Output of a DFT surrogate for real and hypothetical materials (not calculations).

Compound; Space group; System; Method; Remark; Result
Ti₃TaMo₈; C2/m, #12; -; ML-r²SCAN; -; elastic shear modulus 82 GPa
SnTiO₄; Cmmm, #65; Liᵢ; ML-DD-RSH-CAM; further charges may be stable; donor level (1+/0) above E_v 4.02 eV
In0.0625Al0.9375As0.8125P0.1875/In0.3125Ga0.6875P on InP(001); -; -; ML-HSE06 + SOC; this method failed a lab check; E_c(In₀.₃₁₂₅Ga₀.₆₈₇₅P) - E_c(In₀.₀₆₂₅Al₀.₉₃₇₅As₀.₈₁₂₅P₀.₁₈₇₅) -0.04 eV
InAl₃As₄; P4̄3m, #215; As_Al; ML-HSE; further charges may be stable; donor level (1+/0) above E_v 1.04 eV
Ag₂MnGeS₄; Pmna, #53; at a temperature of 300 K; ML-r²SCAN; -; κ_lat without phonon-isotope scattering 0.69 W m-1 K-1
Ca[La(OH)4]2·2H2O; P2/c; -; ML-HSE; -; predicted band gap 6.05 eV
SrN₂; I4/mmm, #139; -; ML-r²SCAN; without LO-TO splitting; maximum zone-center phonon frequency (no LO-TO splitting) 1561 cm-1
HfMnGe; P4/nmm, #129; -; ML-r²SCAN; -; formation enthalpy -0.60 eV per atom